A fitted model's guesses for real and hypothetical materials:

Fe2MgMoO14Sr6 (space group P21/c, #14), neutral point defect v_O, O-rich; ML-r2SCAN+U; formation enthalpy 0.71 eV
Ni9O10Zn (space group P-1, #2), neutral point defect v_O, O-rich; ML-r²SCAN; formation enthalpy 4.21 eV
HfMgN (space group R3m, #160), neutral point defect v_N, N-rich; ML-r²SCAN; formation enthalpy 4.13 eV
Ga2In2SiTe (space group R3m, #160), neutral point defect v_In, In-rich; ML-r2SCAN+rVV10; formation enthalpy 1.49 eV
CuN4Nb6 (space group R-3m, #166), neutral point defect v_N, N-rich; ML-r²SCAN; formation enthalpy 2.45 eV
Fe8IrMo3 (space group P3m1, #156), neutral point defect v_Fe, Fe-rich; ML-r²SCAN; formation enthalpy 1.73 eV
Cl6NbRb (space group P21/c, #14), neutral point defect v_Cl, Cl-rich; ML-r2SCAN+rVV10; formation enthalpy 2.37 eV
B4NbNi11O20 (space group Pm, #6), neutral point defect v_Nb, Nb-rich; ML-r2SCAN+U; formation enthalpy 11.41 eV
Cu3O9P2Zn (space group I4mm, #107), neutral point defect v_Zn, Zn-rich; ML-r2SCAN+U; formation enthalpy 5.73 eV
Sc2Si (space group I4/mcm, #140), neutral point defect v_Sc, Sc-rich; ML-r²SCAN; formation enthalpy 2.52 eV
Rb3Cr(O2)4 (space group I-42m), neutral O vacancy, O-rich; ML-r²SCAN; formation enthalpy 0.39 eV
AgNi2SbTe2 (space group P63/mmc), neutral Te vacancy, Te-rich; ML-r²SCAN; formation enthalpy 1.51 eV